Estimates for ideal, clean interfaces

Q: What does surrogate r²SCAN+rVV10 give for Ca(111)/SrTe(100) (remark: this method failed a lab check: work of separation)?
A: The work of separation is 0.6 J m-2.

Q: What does surrogate r²SCAN+rVV10 give for Ce(111) on C(0001) (graphite structure) (remark: this method failed its lab check)?
A: The work of separation is 0.6 J m-2.

Task: estimate the surrogate r²SCAN+rVV10 result for a Mg(0001) coating on SiC(10−10) (4H structure) (remark: this method failed its lab check).
Answer: work of separation 2.4 J m-2

Q: What does surrogate r²SCAN+rVV10 give for Fm-3m Ca(100) on R-3c LaAlO3(01-12) (remark: this method failed a lab check: work of separation)?
A: The work of separation is 1.17 J m-2.

Task: estimate the surrogate r²SCAN+rVV10 result for GeS(100)/Ca₂SnO₄(101).
Answer: work of separation 0.56 J m-2

Q: What does surrogate r²SCAN+rVV10 give for Sc₃InN(100)/hexagonal La(0001)?
A: The work of separation is 2.05 J m-2.

Q: What does surrogate r²SCAN+rVV10 give for SiC(100) [F-43m]/ThSe₂(100)?
A: The work of separation is 2.5 J m-2.

Task: estimate the surrogate r²SCAN+rVV10 result for Ni₃Si(100)/CuAl(11-2).
Answer: work of separation 4.21 J m-2

Q: What does surrogate r²SCAN+rVV10 give for RbN₃(001)/PbF₄(001)?
A: The work of separation is 0.88 J m-2.

Q: What does surrogate r²SCAN+rVV10 give for MnSe(100)/SrIn₂P₂(10-10)?
A: The work of separation is 0.52 J m-2.

Q: What does surrogate r²SCAN+rVV10 give for PdHg(110)/K₂Te(111) (remark: this method failed a lab check: work of separation)?
A: The work of separation is 0.4 J m-2.

Q: What does surrogate r²SCAN+rVV10 give for I4/mcm Ta2Ni(101) on I4/m Hf5Te4(110)?
A: The work of separation is 2.31 J m-2.